# Predictions of a model fitted to DFT for known or invented materials

crystal	method	electron barrier [eV]
Rh(111) on PbF2(111) (fluorite structure)	ML-r2SCAN+rVV10 with HSE06 band edges	2.7
W(110) on Sr-ended SrSnO3(010) (orthorhombic perovskite structure)	ML-r2SCAN+rVV10 with HSE06 band edges	-0.2
Ru(0001) in contact with CuAlO2(01−12)	ML-r2SCAN+rVV10 with HSE06 band edges	1.8
Ti(0001) in contact with LiCl(001)	ML-r2SCAN+rVV10 with HSE06 band edges	2.5
CuPd(110) in contact with Hf-terminated SrHfO3(010)	ML-r2SCAN+rVV10 with HSE06 band edges	2.9
Co(0001) in contact with LaAlO3(11−20)	ML-r2SCAN+rVV10 with HSE06 band edges	1.6
Sn(100) on LiCl(110) (rock salt structure)	ML-r2SCAN+rVV10 with HSE06 band edges	4.1
Cu3Au(111) in contact with Ca-terminated CaSnO3(010)	ML-r2SCAN+rVV10 with HSE06 band edges	0.9
TiN(001) in contact with BaF2(110)	ML-r2SCAN+rVV10 with HSE06 band edges	1.9
Nb(110) in contact with La2SiO5(100)	ML-r2SCAN+rVV10 with HSE06 band edges	1.8
Pb(001) on Li2O(111) (antifluorite structure)	ML-r2SCAN+rVV10 with HSE06 band edges	5.1
In(101) in contact with Si2N2O(110)	ML-r2SCAN+rVV10 with HSE06 band edges	4.1